Machine-learning estimates, not calculations

formula  functional  remark  work of separation per unit area [J/m2]
cubic TbZn (110)/tetragonal Sr2TiO4 (001)  surrogate r²SCAN+rVV10  this method failed a lab check: work of separation  1.2
hexagonal TaS2 (0001)/rhombohedral GaF3 (0001)  surrogate r²SCAN+rVV10  this method failed a lab check: work of separation  0.2
Im-3m Nb(110) on Pm-3m Ba3SnO(100)  surrogate r²SCAN+rVV10  -  1.8
monoclinic NbTe2 (20-1)/rhombohedral Ga2O3 (01-12)  surrogate r²SCAN+rVV10  this method failed a lab check: work of separation  0.4